Ba3Sr3Mg4O16 (space group Pm), at 300 K
functional: ML-r²SCAN+U
κ_lat without phonon-isotope scattering: 2.3 W m-1 K-1

RbAuBiMn3 (space group Pnma), temperature: 300
functional: ML-r²SCAN+rVV10
lattice contribution to the thermal conductivity at 300 K (directional average, single isotope per element, r2SCAN + BTE): 1.1 W m-1 K-1